Estimates from a network trained on simulations for possibly hypothetical materials (not simulated directly)

tetragonal ordered CaIn0.5Al1.5Ge2 (space group P-4m2)
functional: ML-r²SCAN
interband ε2 (2 eV): 20.1

hexagonal La3CuSi3Ni3Pd3 (space group P63/m)
functional: ML-r²SCAN
interband ε2 (2 eV): 17.1

RhPtGaZn (space group P4mm)
functional: ML-r²SCAN
interband ε2 (2 eV): 14.4

ZrIrPdAl (space group I-4m2)
functional: ML-r²SCAN
interband ε2 (2 eV): 23.5

orthorhombic RuPb3O8 (space group Immm)
functional: ML-r²SCAN
interband ε2 (2 eV): 4.57

SrRhY2B (space group R3)
functional: ML-r²SCAN
interband ε2 (2 eV): 12.4

tetragonal LiTb2SnGe2B (space group P4/mbm)
functional: ML-r²SCAN
interband ε2 (2 eV): 18.5

orthorhombic Ti3OsN (space group Cmcm)
functional: ML-r²SCAN
interband ε2 (2 eV): 24.5

Sc5Mg4In (space group P4/mmm)
functional: ML-r²SCAN
interband ε2 (2 eV): 16.4

tetragonal Sr2Ga3Ta5 (space group P-4m2)
functional: ML-r²SCAN
interband ε2 (2 eV): 18.3

Zr4WZn3 (space group P4/mmm)
functional: ML-r²SCAN
interband ε2 (2 eV): 21.3

monoclinic Tm11S15 (space group C2/m)
functional: ML-r²SCAN
interband ε2 (2 eV): 0.499

orthorhombic Er2HfMo3Ge3 (space group Amm2)
functional: ML-r²SCAN
interband ε2 (2 eV): 21.6

monoclinic Zr2Zn3Cu4 (space group C2/m)
functional: ML-r²SCAN
interband ε2 (2 eV): 18.8

orthorhombic YSe3 (space group Cmcm)
functional: ML-r²SCAN+rVV10
interband ε2 (2 eV): 1.48

monoclinic SrNiPdBi2 (space group P21/m)
functional: ML-r²SCAN
interband ε2 (2 eV): 8.0